Machine-learning estimates, not calculations

Mo2C(101) (Pbcn)/Ti3AlC(110) (Pm-3m) interface / ML-predicted r2SCAN+rVV10 / separation work 5.4 J/m²
CuAl(11-2) (C2/m)/TiTc(110) (Pm-3m) interface / ML-predicted r2SCAN+rVV10 / separation work 4 J/m²
I4/mcm Mo5Si3(110) on Im-3 IrAs3(110) / ML-predicted r2SCAN+rVV10 (remark: this method failed a lab check: work of separation) / separation work 3.1 J/m²
YSi2(10-10) (P6/mmm)/RbNdS2(10-11) (R-3m) interface / ML-predicted r2SCAN+rVV10 (remark: this method failed a lab check: work of separation) / separation work 0.4 J/m²
Al(110) (Fm-3m)/ZrO2(110) (Fm-3m) interface / ML-predicted r2SCAN+rVV10 (remark: this method failed a lab check: work of separation) / separation work 1.4 J/m²
ZrTe3(001) (P2_1/m)/Nb3Te(100) (Pm-3n) interface / ML-predicted r2SCAN+rVV10 / separation work 1.9 J/m²
ZrW2(110) (Fd-3m)/Ni3B(011) (Pnma) interface / ML-predicted r2SCAN+rVV10 / separation work 6.4 J/m²
Cmcm CaTi2O4(010) on P63/mmc Ru(10-10) / ML-predicted r2SCAN+rVV10 / separation work 2.9 J/m²
Re(10-10) (P6_3/mmc)/AcH2(110) (Fm-3m) interface / ML-predicted r2SCAN+rVV10 / separation work 1.9 J/m²
Pnma Ni2Si(001) on Fm-3m NiSi2(111) / ML-predicted r2SCAN+rVV10 / separation work 2.9 J/m²
Ti5Te4(100) (I4/m)/Rb2PbCl6(110) (Fm-3m) interface / ML-predicted r2SCAN+rVV10 (remark: this method failed a lab check: work of separation) / separation work 1.4 J/m²
Ir3Si(101) (I4/mcm)/TmIn3(100) (Pm-3m) interface / ML-predicted r2SCAN+rVV10 / separation work 3.6 J/m²
Zr5Te6(10-10) (P-3m1)/Sr2PdO3(001) (Immm) interface / ML-predicted r2SCAN+rVV10 (remark: this method failed a lab check: work of separation) / separation work 0.4 J/m²
Zr(0001) (P6_3/mmc)/NbGa3(101) (I4/mmm) interface / ML-predicted r2SCAN+rVV10 / separation work 3.5 J/m²
YbHg(110) (Pm-3m)/HfS2(0001) (P-3m1) interface / ML-predicted r2SCAN+rVV10 (remark: this method failed a lab check: work of separation) / separation work 1.3 J/m²
CdSe(10-10) (P6_3mc)/BaSnO3(100) (Pm-3m) interface / ML-predicted r2SCAN+rVV10 / separation work 0.9 J/m²
Os(0001) (P6_3/mmc)/LaPb3(110) (Pm-3m) interface / ML-predicted r2SCAN+rVV10 / separation work 2.6 J/m²
Ba3GeO(010) (Pnma)/CaMoO4(001) (I4_1/a) interface / ML-predicted r2SCAN+rVV10 / separation work 1 J/m²
GaF3(01-12) (R-3c)/Te2O5(001) (P2_1) interface / ML-predicted r2SCAN+rVV10 / separation work 1.6 J/m²
CaF2(110) (Fm-3m)/HgF2(110) (Fm-3m) interface / ML-predicted r2SCAN+rVV10 / separation work 1.4 J/m²
RbHoSe2(10-14) (R-3m)/AgGaTe2(110) (I-42d) interface / ML-predicted r2SCAN+rVV10 / separation work 0.4 J/m²
Ag2BaSnSe4(001) (I222)/La2O3(01-11) (P-3m1) interface / ML-predicted r2SCAN+rVV10 / separation work 0.6 J/m²
Re(10-11) (P6_3/mmc)/HfB2(0001) (P6/mmm) interface / ML-predicted r2SCAN+rVV10 / separation work 6.1 J/m²
GaN(10−10) with a W(110) overlayer / ML-predicted r2SCAN+rVV10 (remark: this method failed its lab check) / ideal work of separation (W_sep) 3.4 J/m²
Ti2O(01-11) (P-3m1)/Co2FeSi(110) (Fm-3m) interface / ML-predicted r2SCAN+rVV10 / separation work 3.9 J/m²
Be(0001) (P6_3/mmc)/TiRe(111) (Pm-3m) interface / ML-predicted r2SCAN+rVV10 / separation work 4.7 J/m²
Pd(111) (Fm-3m)/RbCl(110) (Fm-3m) interface / ML-predicted r2SCAN+rVV10 (remark: this method failed a lab check: work of separation) / separation work 0.5 J/m²
Pt(111) (Fm-3m)/AlPO4(10-10) (P3_121) interface / ML-predicted r2SCAN+rVV10 (remark: this method failed a lab check: work of separation) / separation work 0.7 J/m²
Nb3Si2(110) (P4/mbm)/HfSi2(010) (Cmcm) interface / ML-predicted r2SCAN+rVV10 / separation work 4 J/m²
Ho(0001) (P6_3/mmc)/Al4C3(0001) (R-3m) interface / ML-predicted r2SCAN+rVV10 (remark: this method failed a lab check: work of separation) / separation work 1.8 J/m²
Pd(111) (Fm-3m)/V3Sb(110) (Pm-3n) interface / ML-predicted r2SCAN+rVV10 / separation work 5.3 J/m²
Li2O(110) with a Ni(001) overlayer / ML-predicted r2SCAN+rVV10 (remark: this method failed a lab check: a work of adhesion's change between two substrates) / ideal work of separation (W_sep) 1.4 J/m²